# Surrogate-model predictions for known or invented materials (not first-principles results)

Crystal  Symmetry  Method  Remark  Result
Mo₂N(001) (I4₁/amd)/Cu₂S(101) (P4₃2₁2)  -  ML-r2SCAN+rVV10  this method failed a lab check  work of separation 2.19 J/m²
FeSb₃O₆  P2₁/c, No. 14  ML-HSE06  -  estimated band gap 2.55 eV